Estimates, from a fitted model

For each compound: ML-estimated band-gap energy [eV]; ML-estimated volume modulus [gigapascals]; ML-estimated rigidity modulus [GPa]; ML-estimated melting temperature [K]
GeMnP2 1.26 70 34.8 1169
Ge0.32TePb0.68 0.38 37 19.8 962
CuO14Os2S2Y2 1.86 90 36.8 1294
KFe1.95Cd0.05SbO5 1.99 100 44.7 1573
AlBiO9W2 3.35 80 47.7 1339
Mg2Ge0.69Si0.31 0.71 54 47.2 1350
CeCl2CuS 2.40 51 22.1 1175
BaCeCuSe2.9Te0.1 1.64 47 24.2 1516
K0.8Ag0.2TlS2 1.79 22 11.4 822
ScAgP1.96Hf0.04Se6 1.56 32 16.0 1061
Sr3As0.08Sb0.92N 1.13 52 39.9 1737
Ge0.9Sn0.1Te 0.62 35 18.9 823
Cl2LiRb 8.24 20 10.1 805
LaO2PrTe 2.65 73 33.0 2120
NiC2O2 2.62 53 29.2 1051
GePtS4 1.55 40 27.1 1085
AgCeS3Sr 2.11 55 28.2 1623
Cs2AgBiBr1.07I4.93 1.99 19 8.1 795
AsCuGaO5 3.14 74 34.5 1356
PbTe0.57Mo0.03Se0.35S0.05 0.29 44 23.8 1141
As2GeMg 1.49 63 27.4 1056
PrLu0.7Er0.3Se3 1.46 68 31.0 1785
Al3PrS6 2.89 56 29.4 1483
CsMoNbO6 3.27 57 30.4 1409
Cd0.95Hg0.05Se 1.51 52 15.6 1438
InKO8Te3 3.97 33 19.8 1087
P2S6Se2Sr3 2.91 38 19.4 1227
Cs2PtS2 1.91 36 15.3 1145
Se2SmTl 1.48 40 22.5 1507
AsCdS3 2.38 33 16.8 877
Li0.1K1.9SO4 (Pnma) 7.66 32 15.4 1061
AgHgAs0.89Sb0.11S3 1.95 32 13.4 765